Estimates for ideal, clean interfaces

At the ML-r2SCAN+rVV10 level, Sr(001) on HfN(110) (rock salt structure) (remark: this method has passed no lab check, and failed one on pairs that react) shows a work of separation W_sep of 2.22 J m-2.

At the ML-r2SCAN+rVV10 level, the Fd-3m Ge(110)/I-42d CuGaSe2(103) interface shows a work of separation W_sep of 1.37 J m-2.

At the ML-r2SCAN+rVV10 level, the Cmce KO(010)/F-43m CdSe(110) interface shows a work of separation W_sep of 0.36 J m-2.

According to ML-r2SCAN+rVV10, Fm-3m HfN(100) on F-43m AlSb(110) (remark: this method failed a lab check: work of separation) has a work of separation W_sep of 1.27 J m-2.

According to ML-r2SCAN+rVV10, the P-6m2 ZrTe(10-11)/I-4 Ti3Ge(101) interface has a work of separation W_sep of 3 J m-2.

At the ML-r2SCAN+rVV10 level, the Pm-3m ScPt(111)/P63/mmc CrSb(0001) interface shows a work of separation W_sep of 2.1 J m-2.

According to ML-r2SCAN+rVV10, the Cmcm CaTi2O4(001)/Pm-3m BaZrO3(110) interface (remark: this method failed a lab check: work of separation) has a work of separation W_sep of 1.24 J m-2.

According to ML-r2SCAN+rVV10, the Pm-3m Pd3Sn(100)/Fm-3m KI(100) interface (remark: this method failed a lab check: work of separation) has a work of separation W_sep of 0.81 J m-2.

According to ML-r2SCAN+rVV10, the P63/mcm Zr5Si3(10-11)/C2/m TaTe2(20-1) interface has a work of separation W_sep of 1.8 J m-2.

At the ML-r2SCAN+rVV10 level, the Pm-3m VIr3(110)/I4/mmm NbPd3(001) interface shows a work of separation W_sep of 5.8 J m-2.

According to ML-r2SCAN+rVV10, P-6m2 MoP(0001) on Pnma NdBO3(011) (remark: this method failed a lab check: work of separation) has a work of separation W_sep of 1.57 J m-2.

At the ML-r2SCAN+rVV10 level, the Cmcm ScGe(111)/Pm-3m ErMg(100) interface shows a work of separation W_sep of 2.21 J m-2.

According to ML-r2SCAN+rVV10, the Fm-3m ErSb(100)/Cmcm BaPd(010) interface has a work of separation W_sep of 0.95 J m-2.

At the ML-r2SCAN+rVV10 level, the I41md NbP(001)/P6422 TaSi2(10-11) interface shows a work of separation W_sep of 4.02 J m-2.

According to ML-r2SCAN+rVV10, Cu(001) on an O-ended PtCoO2(0001) (delafossite type) substrate (remark: this method has passed no lab check, and failed one on pairs that react) has a work of separation W_sep of 3.36 J m-2.

At the ML-r2SCAN+rVV10 level, the P63/mmc Cd(0001)/Pm-3m SrHg(110) interface shows a work of separation W_sep of 1.28 J m-2.

At the ML-r2SCAN+rVV10 level, I4/mcm Ir3Si(110) on P63mc ZnS(10-10) [4H polytype] (remark: this method failed a lab check: work of separation) shows a work of separation W_sep of 2.25 J m-2.

According to ML-r2SCAN+rVV10, the Cmcm YSi(111)/Fm-3m Ca(111) interface has a work of separation W_sep of 1.47 J m-2.

According to ML-r2SCAN+rVV10, the Pm-3m HoMg(100)/Fm-3m HfB12(110) interface has a work of separation W_sep of 4.28 J m-2.

At the ML-r2SCAN+rVV10 level, P63mc MoN(10-10) on Fm-3m HoS(100) shows a work of separation W_sep of 2.5 J m-2.

At the ML-r2SCAN+rVV10 level, the Pm-3m Fe4N(110)/Fd-3m YRh2(110) interface shows a work of separation W_sep of 4.23 J m-2.

At the ML-r2SCAN+rVV10 level, the I-4 Zr3Te(101)/P6/mmm LaZn5(10-10) interface shows a work of separation W_sep of 2.34 J m-2.

At the ML-r2SCAN+rVV10 level, the Cmcm BaPd(010)/R-3m KLaS2(10-14) interface (remark: this method failed a lab check: work of separation) shows a work of separation W_sep of 0.78 J m-2.

According to ML-r2SCAN+rVV10, the F-43m GaN(111)A/R-3m CdCl2(0001) interface has a work of separation W_sep of 0.68 J m-2.